Estimates from a network trained on simulations for real and hypothetical materials (not calculations).

Calculations on Ba<sub>3</sub>Zn<sub>3</sub>Bi<sub>2</sub>BO<sub>9</sub>F<sub>3</sub> (space group Pmc2<sub>1</sub>) with ML-r2SCAN yield a mean longitudinal optical phonon energy of 43 meV.
Calculations on TiZr2O6 (space group C2/c) with ML-r2SCAN yield a mean longitudinal optical phonon energy of 81 meV.
With ML-r2SCAN+rVV10 and r2SCAN, we obtain for Sm2MgS4 (space group Fd-3m) a mean longitudinal optical phonon energy of 38 meV.
With ML-r2SCAN, we obtain for Sr<sub>9</sub>Hf<sub>12</sub>Zr<sub>3</sub>Sc<sub>2</sub>N<sub>28</sub> (space group P-6c2) a mean longitudinal optical phonon energy of 64 meV.
Calculations on K<sub>2</sub>Pb(OH)<sub>6</sub> (space group R-3) with ML-r2SCAN yield a mean longitudinal optical phonon energy of 46 meV.
With ML-r2SCAN, we obtain for Na2Ca3Ti21O46 (space group P-1) a mean longitudinal optical phonon energy of 81 meV.
With ML-r2SCAN+rVV10 and r2SCAN, we obtain for AgMg2InS4 (space group I-42m) a mean longitudinal optical phonon energy of 43 meV.
Calculations on Nd2ZrO5 (space group Pnma) with ML-r2SCAN yield a mean longitudinal optical phonon energy of 68 meV.
With ML-r2SCAN, we obtain for Cu<sub>2</sub>CdGeTe<sub>2</sub>S<sub>2</sub> (space group C2) a mean longitudinal optical phonon energy of 25 meV.
With ML-r2SCAN, we obtain for Sc5In2Ga3N10 (space group Pmc21) a mean longitudinal optical phonon energy of 75 meV.
Calculations on Cd3ZnTe4 (space group P-43m) with ML-r2SCAN+rVV10 and r2SCAN yield a mean longitudinal optical phonon energy of 21 meV.
With ML-r2SCAN, we obtain for SrHgS<sub>2</sub> (space group P-4m2) a mean longitudinal optical phonon energy of 24 meV.
Calculations on Ba<sub>6</sub>SeS<sub>5</sub> (space group C2/m) with ML-r2SCAN+rVV10 and r2SCAN yield a mean longitudinal optical phonon energy of 30 meV.
Calculations on Na<sub>4</sub>RuH<sub>6</sub> (space group R-3c) with ML-r2SCAN yield a mean longitudinal optical phonon energy of 45 meV.
Calculations on MgCd<sub>3</sub>Hg<sub>4</sub>S<sub>8</sub> (space group P-1) with ML-r2SCAN yield a mean longitudinal optical phonon energy of 24 meV.
With ML-r2SCAN, we obtain for SrCa<sub>2</sub>O<sub>3</sub> (space group Immm) a mean longitudinal optical phonon energy of 64 meV.
Calculations on K2NiF4-type K<sub>2</sub>MgF<sub>4</sub> with ML-r2SCAN yield a mean longitudinal optical phonon energy of 44 meV.
Calculations on AgCd2AlS4 (space group I-42m) with ML-r2SCAN yield a mean longitudinal optical phonon energy of 36 meV.
With ML-r2SCAN, we obtain for MnZnAg<sub>2</sub>S<sub>2</sub>O<sub>12</sub> (space group P3m1) a mean longitudinal optical phonon energy of 50 meV.
With ML-r2SCAN, we obtain for CaZnS2 (space group Pnma) a mean longitudinal optical phonon energy of 34 meV.
Calculations on ZrP<sub>2</sub>Se<sub>7</sub> (space group Fddd) with ML-r2SCAN+rVV10 and r2SCAN yield a mean longitudinal optical phonon energy of 27 meV.
With ML-r2SCAN, we obtain for Sr<sub>2</sub>PdO<sub>4</sub> (space group Pbam) a mean longitudinal optical phonon energy of 49 meV.
With ML-r2SCAN, we obtain for CdGeSiS<sub>4</sub> (space group Imma) a mean longitudinal optical phonon energy of 31 meV.
With ML-r2SCAN+rVV10 and r2SCAN, we obtain for Ge<sub>2</sub>As<sub>2</sub>S<sub>7</sub> (space group Fdd2) a mean longitudinal optical phonon energy of 31 meV.
With ML-r2SCAN+rVV10 and r2SCAN, we obtain for ZnIn<sub>2</sub>Se<sub>3</sub> (space group P3m1) a mean longitudinal optical phonon energy of 24 meV.
Calculations on ordered MnTe0.25Se0.25S0.5 (space group P2/m, monoclinic) with ML-r2SCAN+rVV10 and r2SCAN yield a mean longitudinal optical phonon energy of 30 meV.
Calculations on Ag<sub>2</sub>W<sub>5</sub>Se<sub>6</sub>S<sub>6</sub> (space group P4<sub>2</sub>/mcm) with ML-r2SCAN+rVV10 and r2SCAN yield a mean longitudinal optical phonon energy of 25 meV.
Calculations on Ba<sub>2</sub>TeF<sub>2</sub> (space group I4/mmm) with ML-r2SCAN+rVV10 and r2SCAN yield a mean longitudinal optical phonon energy of 27 meV.
With ML-r2SCAN, we obtain for Na3AgSe2 (space group Ibam) a mean longitudinal optical phonon energy of 24 meV.
Calculations on Ac<sub>4</sub>NS<sub>3</sub>Cl<sub>3</sub> (space group P6<sub>3</sub>mc) with ML-r2SCAN yield a mean longitudinal optical phonon energy of 33 meV.
With ML-r2SCAN+rVV10 and r2SCAN, we obtain for BaCaMg<sub>4</sub>Sb<sub>2</sub>P<sub>2</sub> (space group P-1) a mean longitudinal optical phonon energy of 27 meV.
Calculations on Ca<sub>2</sub>LuW<sub>2</sub>O<sub>8</sub>(AsO<sub>4</sub>) (space group I4<sub>1</sub>/a) with ML-r2SCAN yield a mean longitudinal optical phonon energy of 55 meV.